ML estimates for real and hypothetical materials.

YGa intermetallic (space group Pnma)
functional: ML-DFT-r2SCAN
product of bulk resistivity and mean free path (ρ0λ) along the optimal axis: 15.8 ×10⁻¹⁶ Ω m²